# Values estimated by a neural network for materials that may not exist (not first-principles results)

Ta6AlGaN12 in I-4 was studied in ML-r2SCAN+rVV10, where its incompressibility equals 235 GPa.

non-crystalline Si25.3Ca9.8Y5.7O39.7N19.5 was studied in ML-DFT (r2SCAN) (remark: a learned potential made the glass), where its low-frequency dielectric constant equals 10.1.

Within ML-HSE06 + spin-orbit coupling, the In0.75Ga0.25As0.1875P0.8125/Al0.875In0.125As heterojunction (substrate: GaAs(001)) (remark: this method failed a lab check) is found to have a ΔEv (In0.75Ga0.25As0.1875P0.8125 relative to In0.125Al0.875As) of 0.17 eV.

Within ML-r2SCAN+D3, amorphous Ge33S13Se54 (remark: a learned potential made the glass) is found to have an E_form of -0.19 eV atom⁻¹.

Within ML-r2SCAN+D3, amorphous Ge17Ga5Se78 (remark: a learned potential made the glass) is found to have an estimated band gap excluding tail states of 1.65 eV.

Within an ML model of a dielectric-dependent hybrid + spin-orbit coupling, the β-Al0.75In0.5Ga0.75O3/β-Ga1.75In0.25O3 heterojunction (substrate: β-Al0.25In0.25Ga1.5O3(010)) (remark: this method failed a lab check) is found to have a ΔEv (β-Al0.75In0.5Ga0.75O3 relative to β-In0.25Ga1.75O3) of 0.06 eV.

Within ML-r2SCAN+rVV10 with HSE06 band edges, Ag(111) on a MgF2(110) substrate is found to have an electron injection barrier of 2.78 eV.

Within an ML model of a dielectric-dependent hybrid + spin-orbit coupling, the β-Ga2O3/β-Al0.25In0.5Ga1.25O3 heterojunction (substrate: β-Al0.75Ga1.25O3(001)) (remark: this method failed a lab check) is found to have a ΔEc (β-Al0.25In0.5Ga1.25O3 relative to β-Ga2O3) of -0.27 eV.

Within ML-DFT (r2SCAN), amorphous Mo59W41 (remark: a learned potential made the glass) is found to have an E_form of 0.38 eV atom⁻¹.

Mg replacing Cu in Cu2GaAlSe4 in I-42m, tetragonal (in the growth that favours it most) was studied in ML-r2SCAN with HSE06 band edges (remark: further charges may be stable), where its formation energy (EF = Eg/2) equals 0.50 eV.

Cd replacing In in InP in F-43m, cubic was studied in ML-DD-RSH-CAM (remark: further charges may be stable), where its acceptor ionization energy (0/-) equals 0.04 eV.

NiSi3P2 in P1, triclinic was studied in ML-evGW0, where its estimated band gap equals 0.51 eV.

W2SiO6 (010) in C2/m, monoclinic (from the bulk band edges) was studied in ML-hybrid DFT (HSE06), where its VBM depth below vacuum equals 5.98 eV.

Ca8As5At in I-4, tetragonal was studied in ML-r2SCAN+rVV10, where its heat of formation equals -1.46 eV atom⁻¹.

MoCuGe24Si32P6 in P1, triclinic was studied in ML-DFT (r2SCAN), where its shear modulus equals 56 GPa.

1L-PbI2 contacted by AuAl2(111) was studied in ML-r2SCAN+rVV10 with HSE06 band edges (remark: this method failed a lab check), where its electron injection barrier equals -0.15 eV.